Estimates for ideal, clean interfaces

formula & functional & remark & result \\
\hline
CoGa(110) deposited on CuGaSe$_2$(110) & ML-r2SCAN+rVV10 & this method failed a lab check: work of separation & separation work 1.15 J/m2 \\
YGe$_3$(010) deposited on HfSi(001) & ML-r2SCAN+rVV10 & - & separation work 2.45 J/m2 \\
tetragonal YSi$_2$(103) deposited on Hf$_5$Te$_4$(110) & ML-r2SCAN+rVV10 & - & separation work 1.08 J/m2 \\
Pm-3m LuMg(111) on P63/mmc Mg(0001) & ML-r2SCAN+rVV10 & - & separation work 1.65 J/m2 \\
TiN(100) deposited on Ca$_2$PI(10$\bar{1}$4) & ML-r2SCAN+rVV10 & this method failed a lab check: work of separation & separation work 0.58 J/m2 \\
VIr$_3$(111) deposited on ScGe(001) & ML-r2SCAN+rVV10 & - & separation work 3.44 J/m2 \\
P63/mcm Ti5Si3(10-10) on P63/mmc Ru(10-10) & ML-r2SCAN+rVV10 & - & separation work 5.95 J/m2 \\
ScNi$_2$(111) deposited on Ca$_3$BN$_3$(110) & ML-r2SCAN+rVV10 & this method failed a lab check: work of separation & separation work 2.09 J/m2 \\
N-terminated TaN(11$\bar{2}$1) (ε-TaN structure)–Ir(111) interface & ML-r2SCAN+rVV10 & this method has passed no lab check, and failed one on pairs that react & ideal work of separation (W$_{sep}$) 3.25 J/m2 \\
La(111) on V2C(110) (ζ-Fe2N structure) & ML-r2SCAN+rVV10 & this method has passed no lab check, and failed one on pairs that react & ideal work of separation (W$_{sep}$) 3 J/m2 \\
I4/mcm Ir3Si(101) on Pm-3m TbHg(111) & ML-r2SCAN+rVV10 & - & separation work 4.04 J/m2 \\
R32 Ni3S2(10-11) on Pm-3m Mg3NF3(100) & ML-r2SCAN+rVV10 & this method failed a lab check: work of separation & separation work 1.43 J/m2 \\